Estimated by a model fitted to DFT

We ran ML-HSE06 on the Na_La-H_i complex in hexagonal La2O3 (P-3m1) and found that its binding energy of the complex formed via Na_La(0) + H_i(+1) → Na_La–H_i(+1) is 0.59 eV.
We ran ML-predicted HSE06 on Ge on Al's site next to interstitial K in θ-Al2O3 and found that its E_B (neutral) is 2.73 eV.
We ran ML-HSE06 on substitutional Be on the Si site directly beside S substituting for Si in 4H-SiC and found that its pair binding energy for a Fermi level at the conduction band's bottom is 0.54 eV.
When the nearest-neighbour pair of the Si_Ca substitutional defect and an empty F lattice site in CaF2 (Fm-3m) is calculated with estimated HSE06 (remark: shallow levels aren't counted), the ε(0/-1) measured down from the conduction band edge is 1.49 eV.
When diffusing Sn interstitials [+2] in garnet Y3Al5O12 is calculated with estimated r2SCAN, the hopping barrier for long-range diffusion is 1.13 eV.
We ran ML-HSE06 on the 1NN complex of S substituting for N with Mn occupying one Al site in wurtzite AlN and found that its binding energy (positive if they attract) (Mn_Al(-1) + S_N(+1) → Mn_Al–S_N(0)) is 1.03 eV.
We ran ML-estimated HSE06 on Mn on Ga's site next to interstitial Ni in wurtzite GaN and found that its binding energy of the +1 complex is 0.91 eV.
We ran surrogate r2SCAN on the C interstitial in charge state -2 in cuprite Cu2O and found that its long-range migration barrier is 1.23 eV.
When the Zr_Hf-Co_i pair in monoclinic HfO2 is calculated with estimated HSE06, the binding energy (positive if they attract) (Zr_Hf(0) + Co_i(0) → Zr_Hf–Co_i(0)) is 0.08 eV.
When Al at a Hf site paired with a N atom at an interstitial site in HfZrO4 (Pc) (an ordered alloy) is calculated with estimated HSE06 (remark: shallow levels aren't counted), the +2/+1 ionization level above the VBM is 1.71 eV.
When the Ge-on-Si substitution and C at an interstitial site side by side in Si2N2O (Cmc21) is calculated with ML-estimated HSE06, the neutral complex dissociation energy is 0.38 eV.
When Mg replacing a B atom beside C at a B site in bulk hexagonal BN is calculated with ML-predicted HSE06, the binding energy (positive if they attract) (C_B(+1) + Mg_B(-1) → C_B–Mg_B(0)) is 1.95 eV.